# A fitted model's guesses

amorphous Ge31Sb36S16Se17 by ML-r²SCAN+rVV10 (remark: a learned potential made the glass) -> density 5.04 g/cm³
YAgCr2O8 (I-4), Cr and Ag on each other's sites, charge: 0 by ML-r²SCAN+U -> formation energy of a close antisite pair 3.97 eV
Au(111) on LaScO3(001) (orthorhombic perovskite structure) by ML-r²SCAN+rVV10 with HSE06 band edges -> n-type barrier height 3.26 eV
Fm-3m NaF(100) on I41/a ZrGeO4(103) by ML-r²SCAN+rVV10 with HSE06 band edges -> Ev(NaF) - Ev(ZrGeO4) -2.17 eV
Ca2GaMoO6 (P21/c) by ML-r²SCAN+U -> CBM effective mass 2.68 m0
columbite-type NiNb2O6 by ML-r²SCAN+U -> CBM effective mass 3.7 m0
CaPt4Ag (F-43m) by ML-r2SCAN meta-GGA -> intrinsic resistivity at 300 K 18.3 μΩ-cm
Li3Sn3IrRh2 (P2/m) by ML-r2SCAN meta-GGA -> heat of formation -0.47 eV/atom
Sb (R-3m), dilute Y solute by ML-r²SCAN+rVV10 -> heat of solution ΔH_sol from the pure element -1.10 eV
C13H18N4O2 (P-1) by ML-r2SCAN meta-GGA -> orientation-averaged linear expansion coefficient α(300 K) 22.8 10⁻⁶/K
PdS2 monolayer supported on ZrSiTe by ML-r²SCAN+rVV10 -> Wad (unrelaxed) 0.27 J m⁻²
ScHf2Rh5 (Pbam), neutral rhodium-site vacancy (VRh), Rh-rich limit by ML-r2SCAN meta-GGA -> energy of formation 2.04 eV